Surrogate-model predictions

| Formula | Case | Method | Remark | Result |
|---|---|---|---|---|
| diamond-cubic C | Ni_{i} diffusion, q=+2 | estimated DFT-r2SCAN | - | migration barrier 1.05 eV |
| GaSb | Fe-As pair (Fe_{i}–As_{Sb}) | surrogate DFT-HSE06 | - | association energy (energy cost of separating the pair) for neutral defects 0.09 eV |
| cubic CaF2 | La-Ag pair (La_{Ca}–Ag_{Ca}) | estimated DFT-HSE06 | - | association energy (energy cost of separating the pair) for Ag_{Ca}[−1] + La_{Ca}[0] ⇌ (Ag_{Ca}–La_{Ca})[−1] 0.73 eV |
| 4H-SiC | K-P pair (K_{i}–P_{Si}) | ML-predicted DFT-HSE06 | shallow levels aren't counted | (0/+2) charge transition level above the VBM 2.77 eV |